Surrogate-model predictions for real and hypothetical materials (not simulated directly).

Task: estimate the ML-r2SCAN meta-GGA result for the interface between GaPb and amorphous SiO₂ (remark: a learned potential made the glass; this method failed a lab check).
Answer: metal gate effective work function 4.01 eV

Task: estimate the ML-r2SCAN meta-GGA result for crystalline Pd3Ta on amorphous Al2O3 (remark: a learned potential made the glass; this method failed a lab check).
Answer: metal gate effective work function 4.61 eV